Properties predicted by machine learning for real and hypothetical materials (not first-principles results):

Q: What does ML-r²SCAN with HSE06 band edges give for a N dopant on an O site (NO) in PbCO3 (Pnma, orthorhombic) (remark: further charges may be stable)?
A: The (0/+1) CTL above the VBM is 0.68 eV.

Q: What does ML-DFT-HSE06 give for a B dopant on a N site (BN) in Sr2NbN3 (C2/c, monoclinic) (remark: further charges may be stable)?
A: The (0/+1) CTL above the VBM is 1.25 eV.

Task: estimate the ML-r²SCAN with HSE06 band edges result for a F dopant on a S site (FS) in IrSiS (P21/c, monoclinic) (remark: further charges may be stable).
Answer: (0/+1) CTL above the VBM 1.30 eV

Task: estimate the ML-r²SCAN with HSE06 band edges result for samarium on the silver site in silver indium oxide (No. 166) (remark: further charges may be stable; 4f levels left out).
Answer: (0/+1) CTL above the VBM 1.57 eV

Q: What does ML-DD-RSH-CAM give for Zn on the As site (ZnAs) in CaZn2As2 (P-3m1, trigonal) (remark: further charges may be stable)?
A: The (0/+1) CTL above the VBM is 0.50 eV.

Task: estimate the ML-DFT-HSE06 result for a Dy dopant on a Zn site (DyZn) in Cu2ZnSnO2S2 (C2, monoclinic) (remark: further charges may be stable; 4f levels left out).
Answer: (0/+1) CTL above the VBM 0.89 eV

Task: estimate the ML-DFT-HSE06 result for As vacancy in LiAlSi2As4 (Pna21) (remark: further charges may be stable).
Answer: (0/+1) CTL above the VBM 0.59 eV

Q: What does ML-r²SCAN with HSE06 band edges give for Li on Ca's site in Ca6Gd16W4O41 (C2/c) (remark: further charges may be stable)?
A: The (0/+1) CTL above the VBM is 0.38 eV.

Task: estimate the ML-r²SCAN with HSE06 band edges result for Al on Zn's site in Mg3ZnO4 (P-43m) (remark: further charges may be stable).
Answer: (0/+1) CTL above the VBM 4.31 eV

Task: estimate the ML-DFT-HSE06 result for a vacancy on the As sublattice (VAs) in SrCaAsF (P4/nmm, tetragonal) (remark: further charges may be stable).
Answer: (0/+1) CTL above the VBM 1.99 eV

Q: What does ML-DFT-HSE06 give for a Cl dopant on an O site (ClO) in Ga2O3 (C2/m, monoclinic) (remark: further charges may be stable)?
A: The (0/+1) CTL above the VBM is 4.20 eV.

Q: What does ML-r²SCAN+rVV10 with HSE06 band edges give for a Ni dopant on a Cs site (NiCs) in Cs2MgGeTe4 (C2/c, monoclinic) (remark: further charges may be stable)?
A: The (0/+1) CTL above the VBM is 0.40 eV.

Task: estimate the ML-r²SCAN with HSE06 band edges result for Ge on the Mn site (GeMn) in MnGeO4 (Pmma, orthorhombic) (remark: further charges may be stable).
Answer: (0/+1) CTL above the VBM 0.32 eV

Task: estimate the ML-DFT-HSE06 result for F on O's site in BaAl2O(BO3)2 (R32) (remark: further charges may be stable).
Answer: (0/+1) CTL above the VBM 5.05 eV

Q: What does ML-DFT-HSE06 give for a native Ca interstitial (Ca_i) in CaSiN2 (P21/c, monoclinic) (remark: further charges may be stable)?
A: The (0/+1) CTL above the VBM is 3.89 eV.

Q: What does ML-DFT-HSE06 give for a Br dopant on a S site (BrS) in Y2S3 (Fddd, orthorhombic) (remark: further charges may be stable)?
A: The (0/+1) CTL above the VBM is 2.56 eV.